SrCuTeF (P4/nmm), N substitutional on Te (N<sub>Te</sub>), in the growth that favours it most by ML-r2SCAN with HSE06 band edges (remark: further charges may be stable) -> formation energy (charge -1, Fermi level at VBM) 4.54 eV